ML-r²SCAN predicts that Mg2Zr4Al5Cu6Pd6 (P23) has a R(650 nm) of 55.5 %.

ML-r²SCAN gives U2Mn4Cd5Co4Ni (P4/mmm) a cohesion energy of 3.30 eV atom⁻¹.

ML-r2SCAN+rVV10 gives Ra4BiTe2Se (P2/m) an interband part of Im ε(ω) at a photon energy of 0.5 eV of 1.84.

ML-r2SCAN+rVV10 predicts that the Nb(100) (Im-3m)/TiSi(210) (Pnma) interface has a shortest interatomic distance across the interface of 2.49 angstrom.